Machine-learning estimates, not calculations

film of Fm-3m LaSe(100) on F-43m BeTe(110); ML-r²SCAN+rVV10 (remark: this method failed a lab check: work of separation); work of separation 0.6 J/m²
film of P-43m Cu3NbSe4(110) on Pnma CaZrO3(001); ML-r²SCAN+rVV10; work of separation 0.9 J/m²
film of Pm-3m HfRu(110) on Pm-3m ThTe(100); ML-r²SCAN+rVV10; work of separation 3.4 J/m²
Fm-3m Cu(111) on Fd-3m HfW2(100); ML-r²SCAN+rVV10; work of separation 3.8 J/m²